| Crystal | Method | Remark | Schottky barrier to the valence band [eV] |
|---|---|---|---|
| Immm V3B4(001) on P42/mnm TiO2(110) | ML-r2SCAN+rVV10 with HSE06 band edges | this method failed a lab check | 2.9 |
| chalcopyrite MgGeAs₂(001) contacted by trigonal SiTe₂(01-11) | ML-r2SCAN+rVV10 with HSE06 band edges | this method failed a lab check | 0.6 |